Estimated by a model fitted to DFT

[ML-r2SCAN+rVV10] Ni(001) on C-terminated WC(0001) (remark: this method has passed no lab check, and failed one on pairs that react): work of separation (WoS) = 6.4 J/m^2